Calculated results with some random noise added

At the approximate HSE06 level, a Ca atom occupying a Hf site beside Ca at a Hf site in monoclinic HfO2 (P21/c) (remark: the host may rearrange around Ca_Hf–Ca_Hf(-2)) shows a -2/-4 thermodynamic level (from VBM) of 1.52 eV.
At the approximate HSE06 level, substitutional Cl on the C site in the first coordination shell of one N atom in place of a host C atom in 4H-SiC (remark: Cl_C–N_C(+4) may not be converged) shows a transition level above valence band (+4/+3) of 1.06 eV.
According to approximate HSE06, Y at a site normally held by Al adjacent to the N-on-O substitution in alpha-Al2O3 (R-3c) (remark: N_O–Y_Al(+4) may not be converged; the host may rearrange around N_O–Y_Al(+3); the host may rearrange around N_O–Y_Al(+4)) has a (+4/+3) level measured from the valence band maximum of 0.77 eV.
According to approximate HSE06, substitutional Be on the B site adjacent to Al substituting for B in h-BN (P63/mmc) has a position of the +1/0 level above the VBM of -0.22 eV.